Estimates, from a fitted model

compound | ML-estimated θ_D [K]
GdNb4Mo: 262
orthorhombic YGaC (Cmcm): 411
cubic ZrCl2Ga (Fm-3m): 255
hexagonal AlSe (P6_3/mmc): 243
Ti4Co2O0.99Se0.01: 384
Mn3Ge0.14P0.86: 421
Ir0.82Cu0.18S2: 311
BaNiGa2: 231
Mg3Sb0.4478In1.0447Bi0.4975Te0.01: 243
Cd1.8Sb0.2Ca: 222
Pd2TlYb: 172
YCu2Bi2S2O4: 259
Mg3Sr: 307
CoNi9Ge4: 366
Ce3NbAs5: 258
Nb0.2Mo0.8B2: 752
Ca2Mn2CuAs2O2: 281
YV6Ir6: 351
LaZn2Pd: 211
HfTaVSe3: 252
CaNi3As: 298
LaSb2Ag3: 206
LaAl4Ge2Rh: 372
Zr2GaN: 475
SrCu2As1.84Sb0.16: 244
ErAs2Pd: 250
LaLi0.4Te1.8Al0.2: 198
LiNO2: 359
ZrBPt3: 273
GdAu3: 169
TiCaNi6: 405
NiBi2: 158